* tetragonal SnAlAgSiAs4 (space group I-4, #82), (100) face: ML-r²SCAN ionization energy 5.07 eV
* Na2UZrN4 (space group P2/m), (10-1) surface: ML-r²SCAN ionization energy 3.57 eV
* monoclinic NiMg2Se2TeO12 (space group P2/c, #13), (010) face: ML-r²SCAN ionization energy 7.22 eV
* orthorhombic calcium chromate(VI) (space group Cmcm, #63), (001) face: ML-r²SCAN ionization energy 7.16 eV
* cubic lithium scandium oxide (space group P2_13, #198), (110) face: ML-r²SCAN ionization energy 5.63 eV
* tetragonal Ag2In5Na3O10 (space group I4_1/amd, #141), (100) face: ML-r²SCAN ionization energy 4.78 eV
* hexagonal TiAlLa3Te7 (space group P6_3, #173), (10-10) face: ML-r²SCAN ionization energy 4.34 eV
* Sb2TeS2 (space group C2/m), (010) surface: ML-r2SCAN+rVV10 ionization energy 5.36 eV
* SrCa2SbN (space group P4/mmm), (001) surface: ML-r²SCAN ionization energy 2.06 eV
* rhombohedral CdBaO2 (space group R-3m, #166), (10-11) face: ML-r2SCAN+rVV10 ionization energy 3.43 eV
* Li2SrGe4O8 (space group P2/m), (001) surface: ML-r²SCAN ionization energy 5.39 eV
* Li6BeCa3P2N8 (space group P-3m1), (20-21) surface: ML-r²SCAN ionization energy 2.85 eV
* ZnZrF6 (space group R-3), (0001) surface: ML-r2SCAN+rVV10 ionization energy 9.99 eV
* Li5SbTe (space group I41md), (001) surface: ML-r²SCAN ionization energy 3.78 eV
* orthorhombic AlLa4AgS8 (space group Cmmm, #65), (131) face: ML-r²SCAN ionization energy 5.31 eV
* monoclinic Ca2LuB2O6Cl (space group P2_1/m, #11), (001) face: ML-r2SCAN+rVV10 ionization energy 6.53 eV
* monoclinic indium orthovanadate (space group C2/m, #12), (001) face: ML-r²SCAN ionization energy 7.31 eV
* Ge2MoN4 (space group P63/mmc), (0001) surface: ML-r2SCAN+rVV10 ionization energy 5.39 eV
* triclinic C10H10O7 (space group P-1, #2), (100) face: ML-r2SCAN+rVV10 ionization energy 6.02 eV
* triclinic MnSnO3 (space group P-1, #2), (110) face: ML-r²SCAN ionization energy 5.03 eV
* monoclinic AlMgCaSbN4 (space group Pm, #6), (001) face: ML-r²SCAN ionization energy 3.99 eV
* orthorhombic K2GeO2S (space group Cmcm, #63), (010) face: ML-r²SCAN ionization energy 4.09 eV
* monoclinic MgK2SiS4 (space group C2, #5), (010) face: ML-r²SCAN ionization energy 4.71 eV